Estimated by a model fitted to DFT

ferroelectric orthorhombic ZrO$_{2}$ (100)/cubic C (100) interface / ML-r2SCAN+rVV10 / work of separation 2.84 J/m²
P213 RhSi(100) on P63/mmc Zr(0001) / ML-r2SCAN+rVV10 / work of separation 3.97 J/m²
ZnAl$_{2}$O$_{4}$ (001)/Be (0001) interface / ML-r2SCAN+rVV10 (remark: this method failed a lab check: a work of adhesion's change between two substrates) / work of separation 0.93 J/m²
Fm-3m HgPo(100) on Fm-3m VN(100) / ML-r2SCAN+rVV10 / work of separation 1.1 J/m²
Sc(0001) on OsB2(110) (ruthenium diboride structure) / ML-r2SCAN+rVV10 (remark: this method has passed no lab check, and failed one on pairs that react) / work of separation 4.73 J/m²
P4/nmm ZrSiSe(001) on P-3m1 CaZn2As2(10-11) / ML-r2SCAN+rVV10 (remark: this method failed a lab check: work of separation) / work of separation 0.39 J/m²
NaI (100)/AlGaN$_{2}$ (010) [wurtzite (10-10)] interface / ML-r2SCAN+rVV10 / work of separation 0.43 J/m²
Ge (111)/AgCuS (001) interface / ML-r2SCAN+rVV10 / work of separation 1.88 J/m²
Pm-3m RuAl(100) on Fm-3m Ni(111) / ML-r2SCAN+rVV10 / work of separation 4.78 J/m²
ScGe (001)/AgScSe$_{2}$ (10$\bar{1}$0) interface / ML-r2SCAN+rVV10 (remark: this method failed a lab check: work of separation) / work of separation 1.24 J/m²
Fd-3m ScNi2(111) on Fm-3m VN(100) / ML-r2SCAN+rVV10 / work of separation 2.77 J/m²
Na (100)/LaSn$_{3}$ (100) interface / ML-r2SCAN+rVV10 / work of separation 1 J/m²
KH (100)/BeO (11$\bar{2}$0) interface / ML-r2SCAN+rVV10 / work of separation 0.25 J/m²
Zn(0001) on N-ended Ti3AlN(001) (antiperovskite structure) / ML-r2SCAN+rVV10 (remark: this method has passed no lab check, and failed one on pairs that react) / work of separation 1.93 J/m²
InSe (0001) (P6$_{3}$/mmc)/La$_{2}$O$_{2}$S (0001) interface / ML-r2SCAN+rVV10 / work of separation 0.4 J/m²
FeNi$_{3}$ (100)/SrSnO$_{3}$ (010) interface / ML-r2SCAN+rVV10 (remark: this method failed a lab check: work of separation) / work of separation 2.59 J/m²